## Al0.3125Ga0.6875As0.625P0.375/Si0.40625Ge0.59375 interface, pseudomorphic on Si0.875Ge0.125(110)
ML-HSE06 + SOC results
remark: this method failed a lab check
band offset VBM(Al0.3125Ga0.6875As0.625P0.375) − VBM(Si0.40625Ge0.59375): -0.55 eV

## Al0.9375Ga0.0625Sb/In0.6875Al0.3125As0.75P0.25 interface, pseudomorphic on In0.1875Al0.8125Sb(001)
ML-HSE06 + SOC results
remark: this method failed a lab check
band offset VBM(Al0.9375Ga0.0625Sb) − VBM(In0.6875Al0.3125As0.75P0.25): 0.17 eV

## GaAs/AlP0.5Sb0.5 interface, pseudomorphic on GaAs(001)
ML-HSE06 + SOC results
remark: this method failed a lab check
band offset VBM(GaAs) − VBM(AlP0.5Sb0.5): -0.07 eV

## GaAs0.875P0.125/Al0.0625Ga0.9375As interface, pseudomorphic on GaAs(110)
ML-HSE06 + SOC results
remark: this method failed a lab check
band offset VBM(GaAs0.875P0.125) − VBM(Al0.0625Ga0.9375As): -0.01 eV

## Hg0.4375Cd0.5625S/MgS0.25Se0.75 interface, pseudomorphic on InAs(001)
ML-HSE06 + SOC results
remark: this method failed a lab check
band offset VBM(Hg0.4375Cd0.5625S) − VBM(MgS0.25Se0.75): 0.61 eV

## In0.125Al0.875P/Al0.625Ga0.375As0.5P0.5 interface, pseudomorphic on Zn0.75Cd0.25Se(001)
ML-HSE06 + SOC results
remark: this method failed a lab check
band offset VBM(In0.125Al0.875P) − VBM(Al0.625Ga0.375As0.5P0.5): -0.34 eV

## In0.25Ga0.75N/Mg0.125Zn0.875O on Al0.5Ga0.5N(10−10)
ML-HSE06 + SOC results
remark: this method failed a lab check
band offset VBM(In0.25Ga0.75N) − VBM(Mg0.125Zn0.875O): 0.28 eV

## Al0.5625Ga0.4375N/In0.1875Al0.8125N interface, pseudomorphic on Al0.1875Ga0.8125N(10−10)
ML-HSE06 + SOC results
remark: this method failed a lab check
band offset VBM(Al0.5625Ga0.4375N) − VBM(In0.1875Al0.8125N): -0.04 eV

## In0.25Ga0.75As/Al0.125Ga0.875As interface, pseudomorphic on InP(001)
ML-HSE06 + SOC results
remark: this method failed a lab check
band offset VBM(In0.25Ga0.75As) − VBM(Al0.125Ga0.875As): -0.01 eV

## GaAs0.875P0.125/ZnTe on GaAs(001)
ML-HSE06 + SOC results
remark: this method failed a lab check
band offset VBM(GaAs0.875P0.125) − VBM(ZnTe): -0.38 eV

## Al0.3125Ga0.6875As0.5625P0.4375/Al0.5Ga0.5As on AlP0.625Sb0.375(001)
ML-HSE06 + SOC results
remark: this method failed a lab check
band offset VBM(Al0.3125Ga0.6875As0.5625P0.4375) − VBM(Al0.5Ga0.5As): 0.02 eV

## In0.0625Al0.9375As0.6875Sb0.3125/In0.5Al0.5As0.9375Sb0.0625 interface, pseudomorphic on InP(001)
ML-HSE06 + SOC results
remark: this method failed a lab check
band offset VBM(In0.0625Al0.9375As0.6875Sb0.3125) − VBM(In0.5Al0.5As0.9375Sb0.0625): 0.08 eV